Estimates, from a fitted model

# ML-estimated band gap [eV]; ML-estimated volume per atom [Å³]
Na$_{2}$MnGe$_{2}$S$_{6}$ (No. 140) = 2.43 23
Li$_{1.85}$Na$_{0.15}$ZrTeO$_{6}$ = 4.05 10.8
La$_{1.8}$Nd$_{0.2}$Ga$_{0.33}$SbS$_{5}$ = 1.82 24
Ta$_{1.5}$Nb$_{1.5}$Br$_{8}$ = 0.72 28
As2O6S0.4Se0.6 = 4.17 13.7
AlAs$_{0.04}$Sb$_{0.96}$ = 1.63 29
Pb$_{0.4}$Ca$_{0.12}$Zn$_{0.18}$Sr$_{0.3}$MoO$_{4}$ = 3.22 14.3
VC8NO8 = 2.78 15.0
KBeP = 2.03 21
C$_{0.9}$Ti$_{0.1}$O$_{2}$ = 4.03 13.3
Sr$_{0.99}$Sn$_{0.01}$Nb$_{2}$O$_{6}$ = 3.42 13.1
BiOBr$_{0.1}$I$_{0.9}$ = 1.71 24
Ca3.1Gd0.9Bi3 = 0.29 32
CsSbSe$_{1.96}$S$_{0.04}$ = 1.63 35
Pb$_{0.23}$Mn$_{0.77}$Br$_{2}$ = 3.78 29
Na$_{0.99}$Sr$_{0.01}$MnSb (No. 129) = 0.78 25